# Output of a DFT surrogate for real and hypothetical materials

1. CoLa$_{8}$Rh$_{2}$Ru(001) surface in P2/m, no. 10: ML-r2SCAN surface energy per unit area 0.70 J m-2
2. ordered Sn$_{0.25}$Ge$_{0.25}$Si$_{0.5}$ in I$\bar{4}$2d, no. 122: ML-r2SCAN low-frequency dielectric constant 14.3
3. SrZr(AsO4)2 in P-1, interstitial Zr, in the growth that favours it most: ML-r2SCAN with HSE06 band edges (remark: further charges may be stable) formation energy ΔE$_{f}$ with the Fermi level at the center of the bandgap 4.24 eV
4. Cs10Mn6Cu4Si5 in P-3m1: ML-PBEsol room-temperature resistivity 120 micro-ohm cm
5. MnSiS4 in C2/m, (20-1) surface: ML-r2SCAN+rVV10 valence band maximum below the vacuum level 6.20 eV
6. MnCo12Zn3 in P31m: ML-r2SCAN ΔH$_{f}$ 0.02 eV/atom
7. 2L-LuHCl: ML-r2SCAN+rVV10 (remark: this method failed a lab check) work of separation W$_{sep}$ 0.236 J m-2
8. LaYAl2O6 in P-31m: ML-HSE06 clamped-ion dielectric permittivity ε(∞) 3.53